Please note that all values here are machine-learned estimates of the indicated method's results, not actual calculations or measurements. Some random noise has been added.

Turning to substitutional tungsten adjacent to substitutional copper (WGe–CuGe) in diamond-cubic germanium (#227), the ML-estimated HSE06 pairing energy (isolated defects minus complex) for neutral pair from neutral constituents amounts to 0.3 eV.
The ML-estimated HSE06 data give the complex binding energy (neutral defects, isolated defects minus complex) for Te on Si's site next to interstitial Co in diamond cubic Si (Fd-3m) as 0.70 eV.
What does ML-estimated HSE06 give for the binding energy (positive if they attract) (between neutral defects) of W on Ge's site next to interstitial vanadium in zinc-blende SiGe (F-43m, an ordered alloy)? 2.6 eV.
The ML-estimated HSE06 data give the E_b for neutral pair from neutral constituents (positive = bound) for As_Si–Br_Si in zinc-blende Si₀.₅Ge₀.₅ (F-43m, an ordered alloy) as 0.79 eV.
For the complex formed by a substitutional Sr impurity and an interstitial Sc atom in diamond cubic silicon (Fd-3m, No. 227), ML-estimated HSE06 gives the pairing energy (energy cost of separating the pair) for neutral defects as about 2.8 eV.
With exchange and correlation described by ML-estimated HSE06, the total binding energy for a cluster of one Zn and two C substituted next to a vacancy in diamond cubic elemental silicon (remark: all defects neutral) is 2.3 eV.
Result for the silver interstitial held at a complex of one vacancy and three Zn on adjoining lattice sites in germanium, ML-estimated HSE06 level, interstitial trapping energy (energy before capture minus energy after, neutral charge states throughout): 3.2 eV.
What does ML-estimated HSE06 give for the interstitial trapping energy (energy before capture minus energy after, neutral charge states throughout) of an extra nickel atom between lattice sites trapped by the vacancy-dopant cluster S3V in Si? 1.3 eV.
The entry for the Te2V complex in diamond-cubic Ge (#227) with a single fluorine interstitial attached records the ML-estimated HSE06 trapping energy (energy released when the neutral cluster binds one more neutral interstitial) as 1.73 eV.
With the ML-estimated HSE06 functional, the binding energy (positive if they attract) (between neutral defects) for the gold-hafnium pair (Au_{Ge}–Hf_{i}) in Ge (germanium) works out to about 2.2 eV.
Density functional theory with ML-estimated HSE06 puts the complex binding energy (energy cost of separating the pair) for neutral defects for an Al dopant on a Si site paired with an In dopant on a Ge site in zinc-blende Si₀.₅Ge₀.₅ (compositionally ordered alloy) at about 0.5 eV.
The ML-estimated HSE06 prediction for the trapping energy (energy released when the neutral cluster binds one more neutral interstitial) of the defect in diamond-cubic germanium (Fd-3m) made by adding an interstitial boron atom to the vacancy-dopant cluster Mg2V is 2.80 eV.
Method: ML-estimated HSE06; property: binding energy of the complex (neutral defects, positive if bound); structure: O on Ge's site next to interstitial Mo in diamond-cubic Ge (Fd-3m); value: about 2.6 eV.
When the complex formed by an As atom occupying a Ge lattice site and a Pd atom occupying a Si lattice site (As_Ge–Pd_Si) in zinc-blende SiGe (F-43m, ordered arrangement of the alloy atoms) is treated with ML-estimated HSE06, the binding energy (positive means attraction) for neutral pair from neutral constituents is 1.7 eV.
